Task: estimate the ML-r2SCAN+rVV10 result for TeTh (space group Fm-3m).
Answer: C<sub>abs</sub>/V of a small sphere in water (400–700 nm) 35 μm²/μm³

Task: estimate the ML-r2SCAN meta-GGA result for Ga<sub>2</sub>MoSi<sub>6</sub> (space group C222).
Answer: C<sub>abs</sub>/V of a small sphere in water (400–700 nm) 5.5 μm²/μm³